Surrogate-model predictions

## MnPd(101)/Pr(0001)
ML-predicted r2SCAN+rVV10 results
work of separation W_sep: 2.72 J m-2